Surrogate-model predictions for possibly hypothetical materials (not first-principles results):

We ran ML-r2SCAN+rVV10 on C8H22CeCl3O3 in P-1, No. 2 and found that its formation energy is -0.62 eV per atom.
When AlTiTaO6 in P21212 is calculated with ML-r²SCAN, the formation energy is -3.24 eV per atom.